Estimates from a network trained on simulations.

UBaCsSe4 (I4mm, tetragonal) by ML-r2SCAN+rVV10 -> formation energy per atom -1.71 eV/atom
Bi2InTi5Te7Se7 (P-3, trigonal) by ML-r2SCAN -> compression modulus 21.6 GPa
InP(110)/cubic GaN(110) stack by ML-r2SCAN+rVV10 with HSE06 band edges -> band offset VBM(InP) − VBM(GaN) 1.12 eV
Pb(001)–SiO2(001) (α-cristobalite type) interface by ML-r2SCAN+rVV10 (remark: this method failed a lab check) -> work of separation 0.98 J m⁻²
Sn2PaLiS5 (C2, monoclinic), (210) slab by ML-r2SCAN+rVV10 -> surface energy 0.42 J m⁻²
glassy 77.5SiO2·17.8MgO·4.7Ta2O5 by ML-r2SCAN (remark: a learned potential made the glass) -> estimated energy gap including band tails 4.01 eV
copper aluminum disulfide (CuAlS2) (I-42d, tetragonal), (110) slab by ML-r2SCAN+rVV10 -> ionization potential 5.70 eV
TiInSbO6 (P-31c, trigonal) by ML-r2SCAN -> estimated band-gap energy 2.95 eV
interface of In0.75Al0.1875Ga0.0625As with AlGaSb (68.75% Al) (substrate: InP(001)) by ML-HSE06 with spin–orbit coupling (remark: this method failed a lab check) -> band offset CBM(Al0.6875Ga0.3125Sb) − CBM(In0.75Al0.1875Ga0.0625As) 0.81 eV
glassy Si30.1Al4.6Ta3.9O30.7N30.7 by ML-r2SCAN (remark: a learned potential made the glass) -> static k value 7.9
SrS(100) covered by Si(100) by ML-r2SCAN+rVV10 (remark: this method failed a lab check) -> work of separation 0.78 J m⁻²
InAs/In0.8125Ga0.1875As on GaSb(110) by ML-HSE06 with spin–orbit coupling (remark: this method failed a lab check) -> band offset CBM(In0.8125Ga0.1875As) − CBM(InAs) -0.06 eV
glassy 36.1Al2O3·27.9La2O3·36.1SiO2 by an ML model of a learned potential -> density 4.13 g cm⁻³
ZrCrBa2O6 (I4/mmm, tetragonal) by ML-HSE06 -> estimated band-gap energy 1.86 eV
Na2Th3Te6 (C2/m), (001) surface by ML-r2SCAN+rVV10 -> WF 2.01 eV
glassy Al16Ge15Sb4Te65 by an ML model of a learned potential -> density 5.13 g cm⁻³
SrO(100)/Si(111) stack by ML-r2SCAN+rVV10 with HSE06 band edges -> band offset VBM(SrO) − VBM(Si) -3.03 eV
AlIn2BiS6 (P2_1/m, monoclinic), beryllium atom occupying an aluminum lattice site, growth conditions giving the lowest defect formation energy by ML-r2SCAN+rVV10 with HSE06 band edges (remark: further charges may be stable) -> defect formation energy E^f for a mid-gap Fermi level 0.48 eV
VPd3 on Si(111) by ML-r2SCAN -> interfacial energy per unit area (γ_int) -0.98 J m⁻²
PuNa2S3 (C2/m, monoclinic) by ML-r2SCAN -> conduction-band effective mass 12.7 m0
Ga8Zn2Au (C2/m, monoclinic) by ML-r2SCAN -> plasma frequency ωp 6.29 eV
Au5Ni3Zn10Mn2 (P2/c, monoclinic), (100) slab by ML-RPBE -> RPBE-calculated adsorption energy E_ads for CO -0.66 eV
monolayer BiOCl on VTe2 by ML-r2SCAN+rVV10 -> unrelaxed interfacial cleavage energy 0.22 J m⁻²
TiC(100)/ML ZrS3 contact by ML-r2SCAN+rVV10 with HSE06 band edges (remark: this method failed a lab check) -> n-type barrier height 0.10 eV
VPt on AlN(0001) by ML-r2SCAN -> interfacial energy per unit area (γ_int) 2.08 J m⁻²
InBi3Se6 (Pm, monoclinic) by ML-r2SCAN -> conduction-band effective mass 0.275 m0
YSc3O (Pm-3m, cubic) by ML-r2SCAN+rVV10 -> formation energy per atom -1.24 eV/atom
Rb3SnBr5 (I4/mcm) by ML-GW (G0W0 from r2SCAN) -> estimated band-gap energy 4.97 eV
LaY2Ga3O9 (Pnma), (112) surface, from the bulk band edges by ML-HSE06 -> ionization potential 7.61 eV
Rh(100)/ML GeSe contact by ML-r2SCAN+rVV10 -> unrelaxed interfacial cleavage energy 3.73 J m⁻²
Ca2GeAs2 (Cmc2_1, orthorhombic) by ML-HSE06 -> high-frequency relative permittivity 11.0
CaScAgZn (P4mm) by ML-r2SCAN -> formation energy per atom -0.28 eV/atom